ML-r2SCAN+rVV10 shifted to the HSE06 gap predicts that FePuO$_{6}$ (space group C2, monoclinic) has a maximum theoretical PV efficiency for a 0.5-micrometer-thick absorber (direct absorption only) of 10 %.